Values estimated by a neural network:

At the ML-r²SCAN level, gold containing dissolved gallium at 500 kelvin shows a free energy of segregation to grain boundaries of -0.3 eV.